Fe$_{58}$Nb$_{38}$Ta$_4$ glass (at.%) was studied in ML-r2SCAN (remark: a learned potential made the glass; the modulus is about 15% above a fully relaxed glass's), where its elastic modulus equals 128 GPa.
Within ML-r2SCAN+rVV10, Ti$_{45}$Ge$_{16}$Si$_{39}$ glass (at.%) (remark: a learned potential made the glass) is found to have an elastic modulus of 140 GPa.
(SiO$_2$)$_{0.684}$(Ta$_2$O$_5$)$_{0.316}$ glass was studied in ML-r2SCAN+rVV10 (remark: a learned potential made the glass), where its elastic modulus equals 73 GPa.
(ZnO)$_{0.856}$(SnO$_2$)$_{0.113}$(Ga$_2$O$_3$)$_{0.031}$ glass was studied in ML-r2SCAN+rVV10 (remark: a learned potential made the glass), where its elastic modulus equals 98 GPa.
Al$_{11}$Se$_{19}$S$_{70}$ glass (at.%) was studied in ML-r2SCAN+rVV10 (remark: a learned potential made the glass), where its elastic modulus equals 12.8 GPa.
Within ML-r2SCAN, Hf$_{65}$Co$_{19}$Ta$_{16}$ glass (at.%) (remark: a learned potential made the glass; the modulus is about 15% above a fully relaxed glass's) is found to have an elastic modulus of 97 GPa.
amorphous Al60Hf28Ti12 oxide was studied in ML-r2SCAN+rVV10 (remark: a learned potential made the glass), where its elastic modulus equals 152 GPa.
Within ML-r2SCAN+rVV10, (In$_2$O$_3$)$_{0.399}$(ZnO)$_{0.49}$(GeO$_2$)$_{0.112}$ glass (remark: a learned potential made the glass) is found to have an elastic modulus of 101 GPa.
amorphous Ge15Sn10Te57Se18 was studied in ML-r2SCAN+rVV10 (remark: a learned potential made the glass), where its elastic modulus equals 20.3 GPa.
W$_{33}$Sb$_{33}$Te$_{34}$ glass (at.%) was studied in ML-r2SCAN+rVV10 (remark: a learned potential made the glass), where its elastic modulus equals 51.5 GPa.
Within ML-r2SCAN+rVV10, (WO$_3$)$_{0.87}$(HfO$_2$)$_{0.13}$ glass (remark: a learned potential made the glass) is found to have an elastic modulus of 41.5 GPa.
Within ML-r2SCAN+rVV10, (SiO$_2$)$_{0.324}$(Al$_2$O$_3$)$_{0.156}$(TiO$_2$)$_{0.277}$(HfO$_2$)$_{0.243}$ glass (remark: a learned potential made the glass) is found to have an elastic modulus of 109 GPa.
amorphous C84Mg12Al4 oxide was studied in ML-r2SCAN+rVV10 (remark: a learned potential made the glass), where its elastic modulus equals 42.8 GPa.
Within ML-r2SCAN+rVV10, amorphous Sb11Te31S58 (remark: a learned potential made the glass) is found to have an elastic modulus of 16.8 GPa.
Within ML-r2SCAN+rVV10, amorphous C51H34Ta15 at 2.213 g/cm³ (remark: a learned potential made the glass) is found to have an elastic modulus of 202 GPa.
Within ML-r2SCAN+rVV10, Ga$_{33}$Ge$_{16}$Te$_{51}$ glass (at.%) (remark: a learned potential made the glass) is found to have an elastic modulus of 34.2 GPa.
Within ML-r2SCAN+rVV10, B$_{0.51}$Al$_{0.49}$O$_{0.6}$N$_{0.6}$ glass (remark: a learned potential made the glass) is found to have an elastic modulus of 143 GPa.
Al$_{0.77}$Sr$_{0.23}$O$_{0.827}$N$_{0.372}$ glass was studied in ML-r2SCAN+rVV10 (remark: a learned potential made the glass), where its elastic modulus equals 127 GPa.
Within ML-r2SCAN+rVV10, (ZrO$_2$)$_{0.795}$(Ta$_2$O$_5$)$_{0.205}$ glass (remark: a learned potential made the glass) is found to have an elastic modulus of 124 GPa.
amorphous Hf78Ti12Si10 oxide was studied in ML-r2SCAN+rVV10 (remark: a learned potential made the glass), where its elastic modulus equals 137 GPa.
Within ML-r2SCAN+rVV10, (Al$_2$O$_3$)$_{0.786}$(HfO$_2$)$_{0.107}$(TiO$_2$)$_{0.107}$ glass (remark: a learned potential made the glass) is found to have an elastic modulus of 162 GPa.
Within ML-r2SCAN+rVV10, amorphous P39Si35Ti26 oxide (remark: a learned potential made the glass) is found to have an elastic modulus of 62 GPa.
Within ML-r2SCAN+rVV10, (ZrO$_2$)$_{0.851}$(Nb$_2$O$_5$)$_{0.149}$ glass (remark: a learned potential made the glass) is found to have an elastic modulus of 124 GPa.
amorphous Al83Ca14Si3 oxide was studied in ML-r2SCAN+rVV10 (remark: a learned potential made the glass), where its elastic modulus equals 130 GPa.
Within ML-r2SCAN, Al$_{20}$B$_{75}$N$_5$ glass (at.%) (remark: a learned potential made the glass; the modulus is about 15% above a fully relaxed glass's) is found to have an elastic modulus of 191 GPa.
Within ML-r2SCAN, Fe$_{78}$W$_7$B$_{15}$ glass (at.%) (remark: a learned potential made the glass; the modulus is about 15% above a fully relaxed glass's) is found to have an elastic modulus of 168 GPa.
Within ML-r2SCAN+rVV10, amorphous Sb30Ga27Zn23Ge20 oxide (remark: a learned potential made the glass) is found to have an elastic modulus of 90 GPa.
Zn$_5$As$_{46}$Te$_{42}$S$_7$ glass (at.%) was studied in ML-r2SCAN+rVV10 (remark: a learned potential made the glass), where its elastic modulus equals 21.5 GPa.
Within ML-r2SCAN+rVV10, a-HfSrO$_x$ (Hf:Sr = 52:48) (remark: a learned potential made the glass) is found to have an elastic modulus of 86 GPa.
Within ML-r2SCAN+rVV10, Hf$_{0.76}$Si$_{0.24}$O$_{1.607}$N$_{0.262}$ glass (remark: a learned potential made the glass) is found to have an elastic modulus of 136 GPa.
amorphous W65Zr35 oxynitride with 13% N was studied in ML-r2SCAN+rVV10 (remark: a learned potential made the glass), where its elastic modulus equals 70 GPa.
Within ML-r2SCAN+rVV10, (ZnO)$_{0.444}$(In$_2$O$_3$)$_{0.19}$(TeO$_2$)$_{0.248}$(Ga$_2$O$_3$)$_{0.118}$ glass (remark: a learned potential made the glass) is found to have an elastic modulus of 85 GPa.